Neural-network predictions for possibly hypothetical materials (not simulated directly)

At the ML-r²SCAN level, S3Tm2 [Ia-3] shows a refractive index of 2.32.